Neural-network predictions for known or invented materials.

We ran ML-r2SCAN+rVV10 on K(110) on SiO2(001) (α-cristobalite structure) (remark: this method failed a lab check) and found that its interface separation energy is 1.56 J/m^2.
When a P2<sub>1</sub>/c LaVO<sub>4</sub>(010)/Pnma Bi<sub>2</sub>S<sub>3</sub>(100) heterostructure is calculated with ML-r2SCAN+rVV10 with HSE06 band edges, the valence band offset ΔE<sub>v</sub> (positive if lower in Bi<sub>2</sub>S<sub>3</sub>) is -2.25 eV.
When Sn<sub>2</sub>Cs<sub>4</sub>Br<sub>3</sub>Cl<sub>9</sub>(1 0 0) (No. 8) (from the bulk band edges) is calculated with ML-r2SCAN+rVV10, the ionization energy is 6.21 eV.
When Pm-3m CuAu<sub>3</sub>(100) covered by P-31m Ta<sub>2</sub>N(10-10) is calculated with ML-r2SCAN+rVV10 (remark: this method failed a lab check), the work of separation per unit area is 3.51 J/m^2.
When Sn<sub>2</sub>BF<sub>7</sub>(0 1 0) (No. 14) is calculated with ML-r2SCAN+rVV10, the surface energy is 0.25 J/m^2.
We ran ML-r2SCAN+rVV10 on BaAgRbBr<sub>4</sub> (No. 11) and found that its electron effective mass m* is 0.41 m_0.
When oxygen on the phosphorus site (OP) in ordered In<sub>0.25</sub>Ga<sub>0.75</sub>P (No. 215) is calculated with ML-r2SCAN with HSE06 band edges (remark: further charges may be stable), the transition level ε(0/1−) measured from the VBM is 1.41 eV.
We ran ML-r2SCAN+rVV10 on Ta(CN2)N (P-42m) and found that its electron effective mass m* is 0.63 m_0.
We ran ML-r2SCAN+rVV10 on amorphous antimony-tellurium-selenium (6 at.% Sb, 74 at.% Te and 20 at.% Se) (remark: a learned potential made the glass) and found that its density is 5.58 g/cm³.
When Y<sub>3</sub>WO<sub>9</sub>B (No. 173) is calculated with ML-r2SCAN, the K<sub>0</sub> is 137 GPa.
When FeScZr<sub>5</sub>Te<sub>8</sub>N (No. 1) is calculated with ML-r2SCAN, the predicted band gap E<sub>g</sub> is 0.00 eV.
When a neutral vacancy on the gallium sublattice (VGa) in Ga<sub>12</sub>W (No. 204) (gallium-rich environment) is calculated with ML-r2SCAN, the defect formation energy is 1.11 eV.